Approximate values from a learned model for possibly hypothetical materials (not simulated directly).

ML-r2SCAN+rVV10 gives Al3PSe2S (space group Cm, monoclinic) a Young's modulus of elasticity of 76 GPa.
ML-r2SCAN+rVV10 gives Rb2Y2Se3 (space group R-3m, rhombohedral) a Young's modulus of elasticity of 33.1 GPa.
ML-r2SCAN gives ScCr2 (space group Cmcm) a Young's modulus of elasticity of 100 GPa.
ML-r2SCAN predicts that WRe4OsC3 (space group P4/mnc, tetragonal) has a Young's modulus of elasticity of 593 GPa.
ML-r2SCAN predicts that CrGaSn (space group I-4, tetragonal) has a Young's modulus of elasticity of 103 GPa.
ML-r2SCAN gives Hf3In2C2 (space group P-3m1) a Young's modulus of elasticity of 189 GPa.
ML-r2SCAN+U gives RbCs2CrO4 (space group Fmm2) a Young's modulus of elasticity of 33.4 GPa.
ML-r2SCAN gives ScRuSn (space group I4/mmm, tetragonal) a Young's modulus of elasticity of 120 GPa.
ML-r2SCAN predicts that Ti6Ni6OsAl (space group R-3m) has a Young's modulus of elasticity of 157 GPa.
ML-r2SCAN predicts that BaLa4OP4 (space group I4/m, tetragonal) has a Young's modulus of elasticity of 93 GPa.
ML-r2SCAN+rVV10 predicts that CsY2Zr2VN6 (space group P-3m1, trigonal) has a Young's modulus of elasticity of 234 GPa.
ML-r2SCAN predicts that Ca10Cu6Ge9 (space group R-3m, rhombohedral) has a Young's modulus of elasticity of 87 GPa.
ML-r2SCAN gives In4CoNiC3 (space group P3m1, trigonal) a Young's modulus of elasticity of 110 GPa.
ML-r2SCAN gives FeIr4Pt (space group Pmmm, orthorhombic) a Young's modulus of elasticity of 425 GPa.
ML-r2SCAN+U predicts that Ca2MnGeO6 (space group P2_1/c, monoclinic) has a Young's modulus of elasticity of 286 GPa.
ML-r2SCAN gives Er4MgSc7Si8 (space group I4/mmm, tetragonal) a Young's modulus of elasticity of 145 GPa.
ML-r2SCAN predicts that HoMg8Ni2SbIr2 (space group P31m, trigonal) has a Young's modulus of elasticity of 89 GPa.
ML-r2SCAN+rVV10 gives KSmGeTe4 (space group P21) a Young's modulus of elasticity of 30.0 GPa.
ML-r2SCAN gives Zr2CuAuGa2 (space group P3m1, trigonal) a Young's modulus of elasticity of 187 GPa.
ML-r2SCAN predicts that ZnGa2(SeO3)4 (space group Pc) has a Young's modulus of elasticity of 80 GPa.
ML-r2SCAN+U gives Sr2Mn(OH)6 (space group P21/c) a Young's modulus of elasticity of 72 GPa.
ML-r2SCAN gives LiNi2Ga (space group Fm-3m, cubic) a Young's modulus of elasticity of 138 GPa.
ML-r2SCAN+rVV10 gives V3In (space group P4/mmm, tetragonal) a Young's modulus of elasticity of 195 GPa.
ML-r2SCAN gives La3Ag2In9 (space group Immm, orthorhombic) a Young's modulus of elasticity of 79 GPa.